All results below come from a machine-learned surrogate that estimates what the named method would give; none is a calculation or measurement. Some random noise has been added.

Q: What is the ML-predicted hybrid DFT (HSE06) interstitial trapping energy (energy before capture minus energy after, neutral charge states throughout) for a vacancy decorated with two C on adjacent substitutional sites in diamond-cubic Ge (Fd-3m) with a single chromium interstitial attached? A: 4.43 eV.
Density functional theory with ML-predicted hybrid DFT (HSE06) puts the binding energy (neutral pair from neutral constituents, energy cost of separating the pair) for Mn on Ge's site next to interstitial B in zinc-blende SiGe (F-43m, an ordered alloy) at 3.5 eV.
Our ML-predicted hybrid DFT (HSE06) estimate of the trap binding energy (last interstitial only, all species neutral, positive if trapped) for the complex formed when interstitial gold joins the vacancy-dopant cluster Sn3V in diamond-cubic Ge is about 3.6 eV.
Next is the defect in Si made by adding interstitial tungsten to a dopant-vacancy complex of composition Te3V (remark: all defects neutral), where ML-predicted hybrid DFT (HSE06) puts the interstitial-to-cluster binding energy at 1.1 eV.
Based on ML-predicted hybrid DFT (HSE06), the binding energy Eb (energy cost of separating the pair) for neutral defects for P on Ge's site next to interstitial Co in zinc-blende SiGe (F-43m, an ordered alloy) is estimated at 0.61 eV.
Turning to a pair made of an interstitial vanadium atom and Mn on the Si site in zinc blende SiGe (chemically ordered alloy), the ML-predicted hybrid DFT (HSE06) complex binding energy for neutral pair from neutral constituents (energy released on pairing) amounts to about 2.66 eV.
Note on a H_Ge-Zr_Si pair in zinc-blende Si0.5Ge0.5 (ordered alloy structure): association energy for neutral pair from neutral constituents (positive = bound) with ML-predicted hybrid DFT (HSE06) is 2.7 eV.
